Estimates, from a fitted model

For each compound: ML-estimated formation enthalpy [eV/atom]; ML-estimated bulk modulus [GPa]; ML-estimated Debye temperature [K]; ML-estimated volume per atom V₀ [Å³]
barium monofluoride (BaF) = -3.05 44 218 25
Ni₂Pt₇ intermetallic = -0.04 260 279 14.2
cobalt gold selenide Co₂AuSe = -0.05 110 207 15.1
titanium selenide Ti₄Se₃ = -1.13 77 338 18.0
RbFeI₄O₁₃ = -0.69 39 240 15.7
GaSm intermetallic = -0.70 63 275 25
InSCl = -1.04 24 197 25
Yb2Ti2S7 = -1.78 75 303 20